compound & method & remark & result \\
\hline
a-Si$_{32.2}$Sr$_{4.4}$O$_{52.6}$N$_{10.8}$ & ML-HSE06 & a learned potential made the glass & estimated band gap (tail states included) 4.63 eV \\
a-Si$_{21.1}$Y$_{11.1}$Al$_{3.6}$O$_{64.2}$ & ML-HSE06 & a learned potential made the glass & estimated band gap (tail states included) 5.79 eV \\
amorphous aluminum-germanium-arsenic-selenium-sulfur (8 at.% Al, 11 at.% Ge, 19 at.% As, 51 at.% Se and 11 at.% S) & ML-HSE06 & a learned potential made the glass & estimated gap without tail states 2.38 eV \\
amorphous gallium-germanium-antimony-sulfur (10 at.% Ga, 42 at.% Ge, 6 at.% Sb and 42 at.% S) & ML-r²SCAN+D3 & a learned potential made the glass & estimated gap without tail states 1.45 eV \\
a-Si$_{32.1}$Y$_{4.8}$O$_{46.7}$N$_{16.4}$ & ML-HSE06 & a learned potential made the glass & estimated band gap (tail states included) 4.68 eV \\
amorphous As23Ge22Te55 & ML-r²SCAN+D3 & a learned potential made the glass & estimated gap without tail states 0.99 eV \\
a-Si$_{26.5}$Ta$_{5.8}$O$_{67.6}$ & ML-HSE06 & a learned potential made the glass & estimated band gap (tail states included) 5.56 eV \\
amorphous La50Mg33Si17 oxide & ML-HSE06 & a learned potential made the glass & estimated band gap (tail states included) 5.07 eV \\
amorphous Sb73Y27 oxynitride with 12% N & ML-r²SCAN & a learned potential made the glass & estimated band gap (tail states included) 2.51 eV \\
amorphous arsenic-antimony-sulfur (36 at.% As, 15 at.% Sb and 49 at.% S) & ML-HSE06 & a learned potential made the glass & estimated gap without tail states 2.28 eV \\
amorphous Si45Sr29Ti22Al4 oxide & ML-r²SCAN & a learned potential made the glass & estimated band gap (tail states included) 3.41 eV \\
amorphous Sb17As5Ge15Se63 & ML-r²SCAN+D3 & a learned potential made the glass & estimated gap without tail states 1.73 eV \\